Calculated results with some random noise added

At the approximate HSE06 level, a vacancy of O next to a vacancy of O in HfO2 (space group Pca21) shows a transition level ε(−2/−4) measured from the VBM of 5.72 eV. According to approximate HSE06, the Al(Si)-C(i) complex in 4H-silicon carbide has a transition level ε(−1/−2) measured from the VBM of 3.51 eV. According to approximate HSE06, C on N's site next to O on N's site in h-BN (space group P63/mmc) (remark: at or just beyond a band edge in HSE06) has a transition level ε(0/−1) measured from the VBM of 5.4 eV. At the approximate HSE06 level, the C(O)-Hf(Zr) complex in m-zirconia shows a transition level ε(+3/+1) measured from the VBM of 2.76 eV. According to approximate HSE06, the V(Zr)-H(i) complex in ordered Hf0.5Zr0.5O2 (space group Pc) (ordered alloy) (remark: the host may rearrange around v_Zr–H_i(+1); the host may rearrange around v_Zr–H_i(0)) has a transition level ε(+1/0) measured from the VBM of 1.1 eV. At the approximate HSE06 level, a vacancy of O next to a vacancy of O in Cu2O (space group Pn-3m) shows a transition level ε(0/−1) measured from the VBM of 1.57 eV. According to approximate HSE06, the V(Al)-V(O) complex in theta-alumina has a transition level ε(+2/+1) measured from the VBM of -0.27 eV. According to approximate HSE06, the F(O)-F(O) complex in hafnium silicate (HfSiO4) (space group I41/amd) (remark: the host may rearrange around F_O–F_O(-2); some electrons of F_O–F_O(-4) may be the host's own) has a transition level ε(−2/−4) measured from the VBM of 7.13 eV.